Estimates for ideal, clean interfaces

{"formula": "orthorhombic SrNbO₃(100) on AlB2-type ThNi₂(10-10)", "xc": "estimated r2SCAN+rVV10", "work of separation (WoS) [J m⁻²]": 2.62}
{"formula": "rhombohedral copper aluminum oxide (01-12) on matlockite-type lead fluorobromide (001)", "xc": "estimated r2SCAN+rVV10", "work of separation (WoS) [J m⁻²]": 0.38}